Crystal, Symmetry, System, Functional, Remark, Result
cubic SrF₂(111)/orthorhombic AgCuS(100) heterojunction, -, -, ML-r²SCAN+rVV10 with HSE06 band edges, -, VBM of SrF₂ relative to AgCuS -4.76 eV
PbHf0.75Sn0.25O3/SrZr0.75Ti0.25O3 on CaZrO3(001), -, -, an ML model of a dielectric-dependent hybrid+SOC, this method failed a lab check, VBM of PbHf₀.₇₅Sn₀.₂₅O₃ relative to SrZr₀.₇₅Ti₀.₂₅O₃ 1.02 eV
Bi₃Ni₂, "C2/m, No. 12", -, ML-rev-vdW-DF2, -, ΔEf 0.00 eV per atom
bilayer VTe2Br2, -, -, ML-r²SCAN+rVV10, this method failed a lab check, W_sep 0.240 J m-2
Cs5LiBi2, I4/m, -, ML-r²SCAN and r²SCAN+rVV10, -, static εr 12.7
Cs₂LiLaB₂O₆, "Pbcm, No. 57", (110) surface, ML-DFT (r2SCAN), -, specific surface energy 0.52 J m-2
Zn(0001) on SiC(110) (zinc blende structure), -, -, ML-r²SCAN+rVV10 with HSE06 band edges, -, n-type barrier height 0.56 eV
Bi₂Sr₂Ba₂I, "R3̄m, No. 166", -, ML-hybrid DFT (HSE06), -, predicted band gap 0.00 eV